Rough figures, taken from calculations and perturbed at random

4H-SiC [P63mc], complex of the H_i defect and the Sc_Si substitutional defect at nearest-neighbour separation
functional: approximate HSE06
binding energy for Sc_Si(-1) + H_i(-1) → Sc_Si–H_i(-2): 0.14 eV

polar orthorhombic HfO2, Sc on Hf's site next to Ti on Hf's site
functional: approximate HSE06
remark: the host may rearrange around Sc_Hf–Ti_Hf(+1); the host may rearrange around Sc_Hf–Ti_Hf(+2)
(+2/+1) level measured from the valence band maximum: 0.48 eV